Estimates for ideal, clean interfaces

We ran ML-predicted r2SCAN+rVV10 on a film of Pd3Te2(021) (Cmcm) on CaI2(0001) (P-3m1) (remark: this method failed a lab check: work of separation) and found that its work of separation is 0.3 J/m².
We ran ML-predicted r2SCAN+rVV10 on Pmmn Ag3Sn(100) on Pmmn Cu3Ge(100) and found that its work of separation is 1.9 J/m².
When P6/mmm LaGa2(10-11) on Fm-3m Na2Se(110) is calculated with ML-predicted r2SCAN+rVV10 (remark: this method failed a lab check: work of separation), the work of separation is 0.7 J/m².
When F-43m NbRuSb(110) on R-3c IrF3(10-14) is calculated with ML-predicted r2SCAN+rVV10, the work of separation is 3.2 J/m².
When Im-3m Ta(110) on Pm-3m TiRu(111) is calculated with ML-predicted r2SCAN+rVV10, the work of separation is 4.8 J/m².
We ran ML-predicted r2SCAN+rVV10 on a film of YSi2(001) (I4_1/amd) on SmRh(100) (Pm-3m) and found that its work of separation is 4.1 J/m².
We ran ML-predicted r2SCAN+rVV10 on a film of Cu2SnTe3(121) (Imm2) on NdPt2(111) (Fd-3m) and found that its work of separation is 2.4 J/m².
We ran ML-predicted r2SCAN+rVV10 on I4/mmm In(101) on I4/mcm TiSb2(101) and found that its work of separation is 1.3 J/m².
When C2/m TaTe2(20-1) on Im-3m W(100) is calculated with ML-predicted r2SCAN+rVV10, the work of separation is 2.2 J/m².
When a film of Ba2CaWO6(110) (I4/m) on Bi2TeO6(110) (Cmce) is calculated with ML-predicted r2SCAN+rVV10, the work of separation is 1.4 J/m².
We ran ML-predicted r2SCAN+rVV10 on a film of Pt2Si3(0001) (P6_3/mmc) on AuSn4(001) (Ccce) and found that its work of separation is 2.1 J/m².
When a film of NbTe4(110) (P4/mcc) on Co2Si(100) (Pnma) is calculated with ML-predicted r2SCAN+rVV10, the work of separation is 2.3 J/m².
When a film of TiN(100) (Fm-3m) on MoB2(10-11) (R-3m) is calculated with ML-predicted r2SCAN+rVV10, the work of separation is 2.8 J/m².
We ran ML-predicted r2SCAN+rVV10 on a film of Nb2C(100) (Pnma) on Se(10-10) (P3_121) (remark: this method failed a lab check: work of separation) and found that its work of separation is 3.8 J/m².
We ran ML-predicted r2SCAN+rVV10 on a film of SmRh(100) (Pm-3m) on KNbO3(100) (Amm2) (remark: this method failed a lab check: work of separation) and found that its work of separation is 1.4 J/m².
When Pm-3m VIr3(100) on I41/amd NbBO4(110) is calculated with ML-predicted r2SCAN+rVV10 (remark: this method failed a lab check: work of separation), the work of separation is 2.6 J/m².